Estimated by a model fitted to DFT

P63/mmc Nb2GaC(0001) on Pnma Cr3C2(001); estimated r²SCAN+rVV10; W_sep 5.04 J/m2
Pbcm PbO(100) on R-3 MgPSe3(0001); estimated r²SCAN+rVV10; W_sep 0.24 J/m2
Pnma Cr3C(011) on Ibam Ti6Ge5(010); estimated r²SCAN+rVV10; W_sep 4.89 J/m2
Mo2N (101) [I4_1/amd] on CdS (110) [F-43m]; estimated r²SCAN+rVV10 (remark: this method failed a lab check: work of separation); W_sep 2.36 J/m2
Mo (110) [Im-3m] on Ti2O (0001) [P-3m1]; estimated r²SCAN+rVV10; W_sep 5.69 J/m2
Y5Ge3 (0001) [P6_3/mcm] on Al (100) [Fm-3m]; estimated r²SCAN+rVV10; W_sep 2.22 J/m2
Pt2B (10-10) [P6_3/mmc] on CuSe2 (010) [Pnnm]; estimated r²SCAN+rVV10; W_sep 1.19 J/m2
Cmcm InVO4(011) on R-3m B6P(0001); estimated r²SCAN+rVV10; W_sep 2.83 J/m2
La (110) [Fm-3m] on Ti2GaC (10-10) [P6_3/mmc]; estimated r²SCAN+rVV10; W_sep 2.11 J/m2
Pt (110) [Fm-3m] on Mg2NF (101) [I4_1/amd]; estimated r²SCAN+rVV10 (remark: this method failed a lab check: work of separation); W_sep 1.82 J/m2
SrTl (110) [Pm-3m] on ZnGeAs2 (110) [I-42d]; estimated r²SCAN+rVV10 (remark: this method failed a lab check: work of separation); W_sep 1.45 J/m2
YSi2 (10-11) [P6/mmm] on Sr2PdO3 (101) [Immm]; estimated r²SCAN+rVV10 (remark: this method failed a lab check: work of separation); W_sep 1.06 J/m2
I4/m Ba2CaWO6(110) on Fm-3m PbSe(100); estimated r²SCAN+rVV10; W_sep 1.02 J/m2
NiSi2 (111) [Fm-3m] on MoS2 (0001) [P6_3/mmc]; estimated r²SCAN+rVV10 (remark: this method failed a lab check: work of separation); W_sep 0.36 J/m2
ZrPtGe (001) [Pnma] on CaMg2Sb2 (0001) [P-3m1]; estimated r²SCAN+rVV10 (remark: this method failed a lab check: work of separation); W_sep 1.8 J/m2
ZrN (100) [Fm-3m] on NiSi2 (111) [Fm-3m]; estimated r²SCAN+rVV10; W_sep 2.17 J/m2
KCl (100) [Fm-3m] on CdTe (110) [F-43m]; estimated r²SCAN+rVV10; W_sep 0.23 J/m2
Fm-3m LaMg3(100) on Im-3m Cs(100); estimated r²SCAN+rVV10; W_sep 0.46 J/m2
As2Te3 (001) [C2/m] on Gd2Sn2O7 (110) [Fd-3m]; estimated r²SCAN+rVV10; W_sep 0.42 J/m2
ThOS (001) [P4/nmm] on Cu2ZnSnS4 (001) [I-4]; estimated r²SCAN+rVV10; W_sep 0.83 J/m2
Ti2AlN (0001) [P6_3/mmc] on HoHg (100) [Pm-3m]; estimated r²SCAN+rVV10; W_sep 3.26 J/m2
GaP (100) [F-43m] on AlGaAs2 (001) [P-4m2] [zincblende (100)]; estimated r²SCAN+rVV10; W_sep 1.97 J/m2
CoCr2O4 (110) [Fd-3m] on BaZrO3 (110) [Pm-3m]; estimated r²SCAN+rVV10; W_sep 2.98 J/m2
CoSi2 (111) [Fm-3m] on Al2TiO5 (010) [Cmcm]; estimated r²SCAN+rVV10 (remark: this method failed a lab check: work of separation); W_sep 1.15 J/m2